Properties predicted by machine learning for known or invented materials:

a (110)-oriented BaInN surface (P4/nmm) was studied in ML-r2SCAN, where its work function φ equals 2.79 eV.

a (10-11)-oriented Hf3Ge2C2 surface (R-3m) was studied in ML-r2SCAN, where its work function φ equals 3.84 eV.

The (001) surface of Ru2As (Pnma) was studied in ML-PBEsol, where its work function φ equals 4.67 eV.

a (130)-oriented Fr4NbO4 surface (I-4) was studied in ML-r2SCAN+rVV10, where its work function φ equals 1.92 eV.

a (201)-oriented Lu5ZrN5 surface (C2/m) was studied in ML-r2SCAN, where its work function φ equals 2.41 eV.

Within ML-r2SCAN, a (010)-oriented Ba2Rh3Ge5 surface (C2/c) is found to have a work function φ of 3.33 eV.

The (11-23) surface of Ge6ON (P-31c) was studied in ML-r2SCAN, where its work function φ equals 4.83 eV.

Within ML-r2SCAN, a (10-14)-oriented Mg4Pt3Ag surface (R-3m) is found to have a work function φ of 3.92 eV.